# Values estimated by a neural network for real and hypothetical materials

Hf4NiCo2Zn (space group R-3m) by ML-r2SCAN => states at the Fermi level 0.471 per eV per atom
Mn3Fe3Si2B (space group P-62m) by ML-r2SCAN => states at the Fermi level 0.483 per eV per atom
MgPdAuTa (space group Pmmm) by ML-r2SCAN => states at the Fermi level 0.526 per eV per atom
Sc3Rh2Cu7 (space group R-3m) by ML-r2SCAN => states at the Fermi level 0.614 per eV per atom
Pd5Au2Co (space group I4/mmm) by ML-r2SCAN => states at the Fermi level 0.681 per eV per atom
Ca7Pb3N2 (space group Cmmm) by ML-r2SCAN+rVV10 => states at the Fermi level 0.196 per eV per atom
Ge2BiS3 (space group P2_1/m) by ML-r2SCAN+rVV10 => states at the Fermi level 0.219 per eV per atom
CuAg2ZnGa (space group Imm2) by ML-r2SCAN => states at the Fermi level 0.248 per eV per atom
Hf2AsTeO2 (space group Imm2) by ML-r2SCAN => states at the Fermi level 0.145 per eV per atom
CaAg4Al8Zn (space group P4/mmm) by ML-r2SCAN => states at the Fermi level 0.296 per eV per atom
Al3In12Ga4Cu24SnAu8 (space group C2/m) by ML-r2SCAN => states at the Fermi level 0.290 per eV per atom
Mg2YRh4Sb3 (space group Pbam) by ML-r2SCAN => states at the Fermi level 0.417 per eV per atom
Mg2Hf3Ag2 (space group Cmmm) by ML-r2SCAN => states at the Fermi level 0.574 per eV per atom
Ca4In6Fe3Rh3 (space group P-6m2) by ML-r2SCAN => states at the Fermi level 0.520 per eV per atom
CaSbBr (space group P2_1/m) by ML-r2SCAN+rVV10 => states at the Fermi level 0.0338 per eV per atom
SrFe2IrPdPt4Rh (space group P2/m) by ML-r2SCAN => states at the Fermi level 0.604 per eV per atom